Estimated by a model fitted to DFT

ML-predicted r2SCAN+rVV10 run on cubic MgAu (111) on bcc Mo (110) finished: work of separation = 2.97 J/m²
ML-predicted r2SCAN+rVV10 run on WC-type MoP (0001) on γ′-Cu₃Al (001) finished: work of separation = 3.94 J/m²
ML-predicted r2SCAN+rVV10 run on Pnma CaSnO3(010) on I-42d AgGaSe2(101) finished: work of separation = 0.6 J/m²
ML-predicted r2SCAN+rVV10 run on hexagonal Pt₂B (0001) on cubic ScAuSn (110) (remark: this method failed a lab check: work of separation) finished: work of separation = 3.31 J/m²
ML-predicted r2SCAN+rVV10 run on tetragonal CuAl₂ (211) on tetragonal SrHBr (001) (remark: this method failed a lab check: work of separation) finished: work of separation = 0.27 J/m²
ML-predicted r2SCAN+rVV10 run on P-6m2 MoP(10-10) on P212121 GeF2(011) (remark: this method failed a lab check: work of separation) finished: work of separation = 0.37 J/m²
ML-predicted r2SCAN+rVV10 run on monoclinic CoGe (100) on tetragonal HfO₂ (001) (remark: this method failed a lab check: work of separation) finished: work of separation = 0.84 J/m²
ML-predicted r2SCAN+rVV10 run on Co (0001) bonded to Ta₂Si (112) (remark: this method has passed no lab check, and failed one on pairs that react) finished: work of separation = 4.44 J/m²
ML-predicted r2SCAN+rVV10 run on cubic TiC (100) on tetragonal LaOBr (001) (remark: this method failed a lab check: work of separation) finished: work of separation = 0.38 J/m²
ML-predicted r2SCAN+rVV10 run on cubic LaSe (100) on hcp Lu (101̄0) finished: work of separation = 1.46 J/m²
ML-predicted r2SCAN+rVV10 run on R-3m KErTe2(0001) on Pnma Sn2S3(001) finished: work of separation = 0.38 J/m²
ML-predicted r2SCAN+rVV10 run on fcc Cu (110) on cubic Nb₃Ge (100) finished: work of separation = 3.59 J/m²
ML-predicted r2SCAN+rVV10 run on P4/mbm Hf3Si2(110) on P4/nmm Ta2Se(001) finished: work of separation = 1.97 J/m²
ML-predicted r2SCAN+rVV10 run on orthorhombic Co₂Si (100) on cubic PdCu₃ (110) finished: work of separation = 4.12 J/m²
ML-predicted r2SCAN+rVV10 run on cubic LaPt₂ (110) on perovskite GdScO₃ (100) (remark: this method failed a lab check: work of separation) finished: work of separation = 1.94 J/m²
ML-predicted r2SCAN+rVV10 run on tetragonal NbPd₃ (101) on cubic LiI (111) (remark: this method failed a lab check: work of separation) finished: work of separation = 1.04 J/m²